# Learned estimates of DFT results for known or invented materials (not simulated directly)

ML-r2SCAN+rVV10 predicts that YAlTeSe (R3m, rhombohedral) (evaluated at temperature T = 300 K) has a frequency below which heat is carried (50%) of 49 cm-1.
ML-r2SCAN+U gives the manganese scandium fluoride MnSc2F8 (I-42m, tetragonal) (evaluated at temperature T = 300 K) a frequency below which heat is carried (50%) of 83 cm-1.
ML-r2SCAN gives ZrW2O8 (C2/c) (at 300 K) a frequency below which heat is carried (50%) of 52 cm-1.
ML-r2SCAN predicts that scheelite-type YPO4 (evaluated at temperature T = 300 K) has a frequency below which heat is carried (50%) of 93 cm-1.
ML-r2SCAN+U gives the strontium cobalt oxide Sr6Co5O15 (C2, monoclinic) (evaluated at temperature T = 300 K) a frequency below which heat is carried (50%) of 77 cm-1.
ML-r2SCAN+U predicts that the zinc calcium platinum oxide ZnCaPtO4 (Imma, orthorhombic) (evaluated at temperature T = 300 K) has a frequency below which heat is carried (50%) of 59 cm-1.
ML-r2SCAN+rVV10 gives KBa4Sb3O (I4/mcm, tetragonal) (evaluated at temperature T = 300 K) a frequency below which heat is carried (50%) of 31 cm-1.
ML-r2SCAN gives NiCO3 (Pnma) (at 300 K) a frequency below which heat is carried (50%) of 99 cm-1.
ML-r2SCAN gives Hf2Ti3GeO12 (Pc) (at 300 K) a frequency below which heat is carried (50%) of 63 cm-1.
ML-r2SCAN+U+rVV10 gives NaV(PO4)F (Pna2_1, orthorhombic) (evaluated at temperature T = 300 K) a frequency below which heat is carried (50%) of 76 cm-1.
ML-r2SCAN+rVV10 gives SbO(AsO4) (P2_1/c, monoclinic) (evaluated at temperature T = 300 K) a frequency below which heat is carried (50%) of 59 cm-1.
ML-r2SCAN gives LiCaCuSbF8 (P2_12_12_1, orthorhombic) (evaluated at temperature T = 300 K) a frequency below which heat is carried (50%) of 40 cm-1.